RaLa2BeO5 in I4/mcm, temperature: 300 by ML-r2SCAN meta-GGA => lattice contribution to the thermal conductivity at 300 K (directional average, single isotope per element, r2SCAN + BTE) 2.55 W/m-K
CdGa2Se4 in I-4 by ML-r2SCAN meta-GGA => ε_s 9.8
Li2Ba(SeO3)2 in R-3m by ML-r2SCAN meta-GGA => rigidity modulus 20.6 GPa
P4O7 in P2_1/c, (100) surface plane by ML-r2SCAN+rVV10 => specific surface energy 0.14 J m⁻²
Li2CrO4 in Cmcm by ML-r2SCAN meta-GGA => m_h* 2.77 m_e
La2SiO5 (100)/Mg (0001) interface by ML-r2SCAN+rVV10 (remark: this method failed a lab check) => ideal work of separation 0.79 J m⁻²
Pt2Si (112) (I4/mmm)/BaAl2O4 (0001) (P6_322) contact by ML-r2SCAN+rVV10 with HSE06 band edges (remark: this method failed a lab check) => electron Schottky barrier 2.54 eV
NdFe2Ge2 in I4/mmm, (101) surface plane by ML-r2SCAN meta-GGA => workfunction 3.42 eV
Sc3In2N5 in R3m by ML-r2SCAN meta-GGA => ε_∞ 8.3
NaEuAsS4 in Ama2 by ML-PBEsol+U => ε_s 11.0
LaInO3 (100)/Ru (0001) interface by ML-r2SCAN+rVV10 with HSE06 band edges => electron Schottky barrier 1.50 eV
LiCuF3 in Pnma by ML-r2SCAN+U (remark: without LO-TO splitting) => highest phonon wavenumber at q = 0 (without LO–TO splitting) 547 cm⁻¹
Co3Ge7 in Im-3m by ML-r2SCAN meta-GGA => bulk modulus B_0 141 GPa
a-GaGeSiSe (atomic ratio Ga:Ge:Si:Se = 24:16:27:33) by ML-r2SCAN+D3 (remark: a learned potential made the glass) => ΔE_form -0.27 eV atom⁻¹
MgMo gate on amorphous ZrO2 by ML-r2SCAN meta-GGA (remark: a learned potential made the glass) => unrelaxed work of adhesion 2.04 J m⁻²
KBr (001)/K (110) interface by ML-r2SCAN+rVV10 with HSE06 band edges => electron Schottky barrier 0.58 eV
Rb18Sr3Tl6SBr28 in I4/mmm by ML-r2SCAN and r2SCAN+rVV10 => ε_∞ 2.89
amorphous Sn0.8Mg0.2O1.8/SiGe insulator-semiconductor interface by ML-r2SCAN with hybrid band edges (remark: a learned potential made the glass; this method failed a lab check) => conduction band offset of the insulator with respect to the semiconductor -0.90 eV
CrMn2AlC in P4/mmm, (112) surface plane by ML-r2SCAN meta-GGA => workfunction 4.45 eV
PdH in contact with GaN (0001) by ML-r2SCAN meta-GGA => interface energy 0.32 J m⁻²
Ti3Pt in contact with CdZnTe2 (001) by ML-r2SCAN meta-GGA => interface energy 0.43 J m⁻²
O4Mg3Y in R-3m by ML-r2SCAN meta-GGA => predicted band gap 0.00 eV
LaMg (100) (Pm-3m)/KYS2 (10-14) (R-3m) contact by ML-r2SCAN+rVV10 with HSE06 band edges (remark: this method failed a lab check) => electron Schottky barrier 0.28 eV
BiOBr monolayer contacted by TaSe2 by ML-r2SCAN+rVV10 => rigid work of separation 0.23 J m⁻²